At the ML-r²SCAN+rVV10 level, GeAsS glass (atomic ratio Ge:As:S = 52:20:28) (remark: a learned potential made the glass) shows a density of 4.34 g/cm³. According to ML-r²SCAN+rVV10, Y₂₄.₅B₁₂.₂Mg₄.₁O₅₉.₂ glass (remark: a learned potential made the glass) has a density of 4.40 g/cm³. At the ML-r²SCAN+rVV10 level, amorphous Ge51Si6Te26Se17 (remark: a learned potential made the glass) shows a density of 5.05 g/cm³. At the ML-r²SCAN+rVV10 level, amorphous Si63Al37 oxynitride with 56% N (remark: a learned potential made the glass) shows a density of 2.95 g/cm³. According to ML-r2SCAN meta-GGA, amorphous Fe54B28Ta18 (remark: a learned potential made the glass) has a density of 9.91 g/cm³. At the ML-r²SCAN+rVV10 level, Si₂₃.₄Al₁₃Ca₆.₉O₂₃.₂N₃₃.₄ glass (remark: a learned potential made the glass) shows a density of 2.95 g/cm³. According to ML-r²SCAN+rVV10, In₂₁P₁₁Ga₃.₆O₆₄.₄ glass (remark: a learned potential made the glass) has a density of 5.31 g/cm³. At the ML-r²SCAN+rVV10 level, Y₂₇.₇Si₁₀.₂O₆₂ glass (remark: a learned potential made the glass) shows a density of 4.57 g/cm³. At the ML-r²SCAN+rVV10 level, AgGeS glass (atomic ratio Ag:Ge:S = 15:47:38) (remark: a learned potential made the glass) shows a density of 4.74 g/cm³. According to ML-r²SCAN+rVV10, amorphous Al65Zr35 oxynitride with 28% N (remark: a learned potential made the glass) has a density of 4.13 g/cm³. According to ML-r²SCAN+rVV10, amorphous silicon calcium oxynitride (Si₀.₇₇Ca₀.₂₃O₁.₁₃₈N₀.₄₂₁) (remark: a learned potential made the glass) has a density of 2.69 g/cm³. According to ML-r²SCAN+rVV10, ScGeSiTe glass (atomic ratio Sc:Ge:Si:Te = 28:41:27:4) (remark: a learned potential made the glass) has a density of 4.51 g/cm³. At the ML-r²SCAN+rVV10 level, Zn₁₉.₉Ca₁₉Ta₆.₃O₅₄.₈ glass (remark: a learned potential made the glass) shows a density of 5.08 g/cm³. According to ML-r²SCAN+rVV10, Zn₁₅.₈Sn₁₃.₇In₁₀.₉O₅₉.₆ glass (remark: a learned potential made the glass) has a density of 6.42 g/cm³. According to ML-r²SCAN+rVV10, Si₂₆.₇La₁₁.₇Al₃.₃O₂₃.₃N₃₅ glass (remark: a learned potential made the glass) has a density of 4.18 g/cm³. At the ML-r²SCAN+rVV10 level, Te₂₈.₃Si₅O₆₆.₇ glass (remark: a learned potential made the glass) shows a density of 5.21 g/cm³. At the ML-r²SCAN+rVV10 level, Mg₄₃.₂Si₇O₃₄.₈N₁₄.₉ glass (remark: a learned potential made the glass) shows a density of 2.87 g/cm³. At the ML-r²SCAN+rVV10 level, In₃₇.₂Sn₂.₄O₆₀.₅ glass (remark: a learned potential made the glass) shows a density of 6.89 g/cm³. According to ML-r²SCAN+rVV10, amorphous Si81B19 oxynitride with 28% N (remark: a learned potential made the glass) has a density of 2.36 g/cm³. According to ML-r²SCAN+rVV10, Te₃Se glass (remark: a learned potential made the glass) has a density of 5.49 g/cm³. According to ML-r²SCAN+rVV10, GeTeSeS glass (atomic ratio Ge:Te:Se:S = 26:13:48:13) (remark: a learned potential made the glass) has a density of 4.14 g/cm³. According to ML-r²SCAN+rVV10, GeSbSe glass (atomic ratio Ge:Sb:Se = 39:20:41) (remark: a learned potential made the glass) has a density of 5.09 g/cm³. According to ML-r²SCAN+rVV10, Nb₁₅.₁W₅.₆Ti₄.₇La₄.₁O₇₀.₄ glass (remark: a learned potential made the glass) has a density of 4.86 g/cm³. At the ML-r²SCAN+rVV10 level, Hf₂₀.₈Si₈.₉Al₄.₄O₆₅.₉ glass (remark: a learned potential made the glass) shows a density of 6.85 g/cm³.